# ML estimates for known or invented materials (not simulated directly)

When N10H18O7 (P21) is calculated with ML-r2SCAN+rVV10, the gap to the next-higher conduction band is 0.02 eV. When MnS4ZnZr (Imma, orthorhombic) is calculated with ML-r2SCAN, the transport spin polarisation is 33 %. When CsPbIO6 (P6322) is calculated with ML-r2SCAN, the gravimetric heat capacity at constant volume (298 K) is 0.303 J g⁻¹ K⁻¹. We ran ML-HSE06 on N4NaTaTb2 (R-3m, rhombohedral) (remark: 4f levels left out) and found that its predicted smallest direct gap is 2.28 eV. When CsBrO3 (caesium bromate) (R3m, rhombohedral) is calculated with ML-r2SCAN + SOC, the spin-splitting energy ΔE (VB) is 1.91 meV. We ran ML-r2SCAN on Ca2Ga2InRh5 (P4/mbm, tetragonal) and found that its imaginary part of the dielectric function at 633 nm is 17.8. We ran ML-r2SCAN on Be9H27Sc2Y (C2/c, monoclinic) and found that its volume per atom is 8.39 Å^3/atom. We ran ML-r2SCAN on Sr3Ta2N6 (I4/mmm) and found that its imaginary dielectric function ε2 (interband only) at 0.5 eV is 3.20. When Al2As2CaLa (P2/c, monoclinic) is calculated with ML-r2SCAN, the universal anisotropy is 0.64. When BeCrCsTe3 (Cmcm, orthorhombic) is calculated with ML-r2SCAN, the cohesive energy is 3.15 eV/atom. When C6H10Cu4I4N8Se2 (P-1, triclinic) is calculated with ML-r2SCAN+rVV10 shifted to the HSE06 gap, the Δn (long-wavelength limit) is 0.199. When Ba4Al15Cu6Ag5Ge (C222) is calculated with ML-r2SCAN, the imaginary dielectric function ε2 (interband only) at 1.25 eV is 28.0. When Br4PbSr (C2/m, monoclinic) is calculated with ML-r2SCAN+rVV10 shifted to the HSE06 gap, the maximum theoretical PV efficiency for a 0.5-micrometer-thick absorber (direct absorption only) is 0.1 %. We ran ML-r2SCAN+rVV10 on GaSiSe (R-3m) (at 300 K) and found that its heat-capacity-weighted anharmonic phonon linewidth as a percentage of frequency is 0.45. We ran ML-r2SCAN on Ba8SrCaSn10O30 (Pmmn) and found that its mean polar LO phonon energy is 56.9 meV. We ran ML-r2SCAN on Ge6I3Mn4Nd2 (Imma, orthorhombic) (remark: 4f moments left out) and found that its magnetisation μ0M is 0.002 T.